README: all listed values are machine-learned estimates of what the stated method would give and should not be cited as calculations or measurements. Some random noise has been added.

Result for a layer of CoAl (110) on a substrate of C54-type TiSi2 (001) with N impurities at 1.1e15 cm⁻² sandwiched between them (remark: this method has passed no lab check, and failed one on pairs that react), surrogate r²SCAN+rVV10 level, relaxed interfacial work of separation: 2.3 J m⁻².
Method: surrogate r2SCAN; property: relaxed film-substrate work of separation; structure: RuO2 (100) covered first with 2/3 ML of F and then with Pt (111) (remark: not checked against measurements); value: 1.3 J m⁻².
Our surrogate r²SCAN+rVV10 estimate of the separation energy per unit area (after relaxation, impurity kept on the side that minimizes the energy) for Au (111) on SrMoO4 (001) with 12.1 atoms of O per square nanometre where the two meet (remark: this method failed a lab check: a work of adhesion's change between two substrates) is about 0.3 J m⁻².
Checked the surrogate r2SCAN relaxed adhesion energy (work per area to split the interface, minimized over which surface keeps the impurity) for Ta2O5 (100) coated with Co (0001), with C at a coverage of 3/4 ML at the boundary (remark: not checked against measurements) and got 0.51 J m⁻².
The work of adhesion (energy per area to part the interface into relaxed surfaces, leaving the impurity where the energy is lower) that surrogate r²SCAN+rVV10 assigns to Cr (110) in contact with N-terminated ε-TaN-type TaN (11-21) across an interface containing 12.9 atoms/nm² of C (remark: this method has passed no lab check, and failed one on pairs that react) is 2.4 J m⁻².
Property: work of separation (relaxed, with the impurity staying on whichever surface gives the lower energy); system: a film of NiAl (110) on Ti2N (110) with Cl at 1/4 monolayer coverage at the interface (remark: this method has passed no lab check, and failed one on pairs that react); surrogate r²SCAN+rVV10 value: about 0.22 J m⁻².
The predicted relaxed interfacial work of separation for Nb (110) on baddeleyite-type HfO2 (-111) with 0.45 ML of B where the two meet (remark: this method failed a lab check: a work of adhesion's change between two substrates), using surrogate r²SCAN+rVV10, is about 1.64 J m⁻².
For the Cu (111)/NiGe (111) boundary decorated with Zr at a dose of 7.4e14 cm^-2 (remark: not checked against measurements), the work of separation after relaxation at the surrogate r2SCAN level of theory is about 2.42 J m⁻².
Here the relaxed adhesion energy (work per area to split the interface, minimized over which surface keeps the impurity) for TiAl (101) on IrO2 (100) with Cr at 0.90 monolayer coverage trapped beneath the film (remark: not checked against measurements) is given by surrogate r2SCAN as 2.87 J m⁻².
Surrogate r2SCAN relaxed adhesion energy (work per area to split the interface, minimized over which surface keeps the impurity) for the Cr (110)-on-Ta-terminated tungsten carbide-type TaN (0001) interface carrying C at a dose of 1.0e15 cm^-2 (remark: not checked against measurements): 6.6 J m⁻².
As for the NiAl (110)/Ni2Si (210) stack with P at a dose of 2.4e14 cm^-2 between the layers (remark: this method has passed no lab check, and failed one on pairs that react), the relaxed separation work with surrogate r²SCAN+rVV10 comes out at 2.88 J m⁻².
The short answer is that the surrogate r²SCAN+rVV10 impurity-modified work of separation for MoO2 (010) coated with Ru (0001), with Cl at 7.4 atoms per nm² at the boundary (remark: this method has passed no lab check, and failed one on pairs that react) is 0.4 J m⁻².
The relaxed interfacial work of separation for the Ni (111)/SnO2 (100) stack with B impurities at 9.9e14 cm⁻² between the layers (remark: not checked against measurements), according to surrogate r2SCAN, is 2.7 J m⁻².
For Co (0001) on TiC (110) with 11.4 atoms/nm² of Mn trapped beneath the film (remark: this method has passed no lab check, and failed one on pairs that react), we find the surrogate r²SCAN+rVV10 separation energy per unit area (after relaxation, impurity kept on the side that minimizes the energy) to be about 4.0 J m⁻².
With the surrogate r²SCAN+rVV10 functional, the work of adhesion (energy per area to part the interface into relaxed surfaces, leaving the impurity where the energy is lower) for Ru (0001) on B-terminated HfB2 (0001) with 5.0e14 O atoms per square centimetre where the two meet (remark: this method has passed no lab check, and failed one on pairs that react) works out to 2.7 J m⁻².
